Estimates for ideal, clean interfaces

## TiW(111) (Fd-3m) [bcc (111)]/MnAs(10-10) (P63/mmc) interface
ML-r2SCAN+rVV10 results
work of separation: 3.23 J/m²

## P63/mmc NiAs(10-11) on R-3m AgScO2(11-20)
ML-r2SCAN+rVV10 results
remark: this method failed a lab check: work of separation
work of separation: 0.94 J/m²

## Pt(110) (Fm-3m)/Cs2S(001) (Pnma) interface
ML-r2SCAN+rVV10 results
remark: this method failed a lab check: work of separation
work of separation: 1.29 J/m²

## Cu(110) (Fm-3m)/HfB12(110) (Fm-3m) interface
ML-r2SCAN+rVV10 results
work of separation: 3.99 J/m²

## Pd7Se4(010) (P21212)/LiC(011) (Immm) interface
ML-r2SCAN+rVV10 results
remark: this method failed a lab check: work of separation
work of separation: 1.28 J/m²

## P6/mmm VB2(10-11) on Pnma SrZnO2(001)
ML-r2SCAN+rVV10 results
remark: this method failed a lab check: work of separation
work of separation: 1.57 J/m²

## BaTiO3(11-20) (R3m)/Sr2NI(0001) (R-3m) interface
ML-r2SCAN+rVV10 results
work of separation: 0.27 J/m²

## HoN(100) (Fm-3m)/SrMoO4(001) (I41/a) interface
ML-r2SCAN+rVV10 results
work of separation: 0.73 J/m²

## BaNb4O6(001) (P4/mmm)/InP(100) (F-43m) interface
ML-r2SCAN+rVV10 results
remark: this method failed a lab check: work of separation
work of separation: 1.38 J/m²

## FePt(100) (P4/mmm)/Ca3AsN(100) (Pnma) interface
ML-r2SCAN+rVV10 results
remark: this method failed a lab check: work of separation
work of separation: 2.27 J/m²

## Fe3Al2Si4(021) (Cmcm)/VNi3(101) (I4/mmm) interface
ML-r2SCAN+rVV10 results
work of separation: 4.78 J/m²

## F-43m ZnTe(110) on Pnma GdAlO3(001)
ML-r2SCAN+rVV10 results
work of separation: 0.59 J/m²

## P6/mmm AlB2(10-12) on I4/mmm Y2BiO2(101)
ML-r2SCAN+rVV10 results
work of separation: 1.45 J/m²

## Ni3Ge(100) (Pm-3m)/CaSnO3(010) (Pnma) interface
ML-r2SCAN+rVV10 results
remark: this method failed a lab check: work of separation
work of separation: 2.55 J/m²

## MoGe2(001) (Pnma)/TaP(101) (I41md) interface
ML-r2SCAN+rVV10 results
work of separation: 3.01 J/m²

## NbB(001) (Cmcm)/TaN(10-11) (P-6m2) interface
ML-r2SCAN+rVV10 results
work of separation: 4.07 J/m²